Surrogate-model predictions

{"compound": "cubic Pd₃Sn (100) deposited on rhombohedral NaTmS₂ (101̄4)", "method": "surrogate r2SCAN+rVV10", "remark": "this method failed a lab check: work of separation", "work of separation [J/m²]": 1.69}
{"compound": "tetragonal molybdenum disilicide (101) deposited on orthorhombic ruthenium diarsenide (010)", "method": "surrogate r2SCAN+rVV10", "remark": "this method failed a lab check: work of separation", "work of separation [J/m²]": 2.3}
{"compound": "C15 NdMg₂ (111) deposited on tetragonal rubidium tetrafluoroaluminate (100)", "method": "surrogate r2SCAN+rVV10", "remark": "this method failed a lab check: work of separation", "work of separation [J/m²]": 0.93}
{"compound": "tetragonal silver gallium sulfide (110) deposited on orthorhombic silver(III) oxide (010)", "method": "surrogate r2SCAN+rVV10", "work of separation [J/m²]": 2.13}
{"compound": "fcc silver (111) deposited on trigonal cadmium metaarsenate (101̄1)", "method": "surrogate r2SCAN+rVV10", "remark": "this method failed a lab check: work of separation", "work of separation [J/m²]": 0.84}
{"compound": "trigonal Ti₃O (0001) deposited on monoclinic titanium trisulfide (001)", "method": "surrogate r2SCAN+rVV10", "remark": "this method failed a lab check: work of separation", "work of separation [J/m²]": 4.77}
{"compound": "anti-ThCr2Si2-type Gd₂BiO₂ (103) deposited on orthorhombic SrN₆ (001)", "method": "surrogate r2SCAN+rVV10", "remark": "this method failed a lab check: work of separation", "work of separation [J/m²]": 0.75}
{"compound": "tetragonal Nb₃Si (110) deposited on fcc silver (110)", "method": "surrogate r2SCAN+rVV10", "work of separation [J/m²]": 2.69}
{"compound": "α-SrTa₂O₆ (100) deposited on orthorhombic ZrGeTe₄ (010)", "method": "surrogate r2SCAN+rVV10", "work of separation [J/m²]": 0.34}
{"compound": "monoclinic hafnium tritelluride (001) deposited on monoclinic Ti₈Se₃ (001)", "method": "surrogate r2SCAN+rVV10", "work of separation [J/m²]": 1.74}
{"compound": "enargite Cu₃AsS₄ (010) deposited on monoclinic vanadium pentoxide (001)", "method": "surrogate r2SCAN+rVV10", "work of separation [J/m²]": 0.57}
{"compound": "monoclinic tantalum diarsenide (101̄) deposited on trigonal beryllium fluoride (101̄1)", "method": "surrogate r2SCAN+rVV10", "remark": "this method failed a lab check: work of separation", "work of separation [J/m²]": 0.46}